Surrogate-model predictions

Fm-3m TiN(100) on P6/mmm TaB2(0001) by ML-estimated r²SCAN+rVV10 -> interfacial work of separation 2.84 J/m^2
cubic NbRh₃ (100)/cubic GdSb (100) by ML-estimated r²SCAN+rVV10 -> interfacial work of separation 3.21 J/m^2
F-43m TiCoSb(110) on Pnma CaSc2O4(001) by ML-estimated r²SCAN+rVV10 -> interfacial work of separation 1.27 J/m^2
P63/mmc CuAlO2(11-20) on P2/c GdTaO4(001) by ML-estimated r²SCAN+rVV10 -> interfacial work of separation 1.94 J/m^2
Ca (111) coating on GaPO₄ (011̄2) by ML-estimated r²SCAN+rVV10 (remark: this method failed a lab check: a work of adhesion's change between two substrates) -> interfacial work of separation 2.49 J/m^2
cubic Nb₃Pt (100)/cubic Cu (111) by ML-estimated r²SCAN+rVV10 -> interfacial work of separation 3.78 J/m^2
cubic Pd (111)/cubic ThTe (110) by ML-estimated r²SCAN+rVV10 -> interfacial work of separation 3.71 J/m^2
P-1 Nb2Se9(010) on C2/m Ga2O3(100) by ML-estimated r²SCAN+rVV10 -> interfacial work of separation 0.28 J/m^2
F-43m GaSb(110) on Cmcm NaAlF4(010) by ML-estimated r²SCAN+rVV10 -> interfacial work of separation 0.2 J/m^2
Cu₃Au (111) coating on Mo-terminated Mo₃Si (001) by ML-estimated r²SCAN+rVV10 (remark: this method has passed no lab check, and failed one on pairs that react) -> interfacial work of separation 3.27 J/m^2
R-3m Bi(0001) on Pm-3m TbMg(110) by ML-estimated r²SCAN+rVV10 -> interfacial work of separation 1.44 J/m^2
tetragonal Ta₄N₅ (100)/orthorhombic LaAsTe (101) by ML-estimated r²SCAN+rVV10 (remark: this method failed a lab check: work of separation) -> interfacial work of separation 1.44 J/m^2
cubic Ta (100)/tetragonal Mo₅Ge₃ (100) by ML-estimated r²SCAN+rVV10 -> interfacial work of separation 3.34 J/m^2
Fd-3m ZrMo2(100) on Fm-3m Au(100) by ML-estimated r²SCAN+rVV10 -> interfacial work of separation 4.08 J/m^2
P4/mmm TiAl(001) on Pa-3 RuS2(100) by ML-estimated r²SCAN+rVV10 (remark: this method failed a lab check: work of separation) -> interfacial work of separation 4.58 J/m^2
Y (0001) coating on LaAlO₃ (112̄0) by ML-estimated r²SCAN+rVV10 (remark: this method failed a lab check: a work of adhesion's change between two substrates) -> interfacial work of separation 2.33 J/m^2